Predictions of a model fitted to DFT for real and hypothetical materials:

With ML-r²SCAN, we obtain for MnSr$_3$H$_6$ [P4/mbm, No. 127] a bulk resistivity at room temperature of 67 μΩ cm.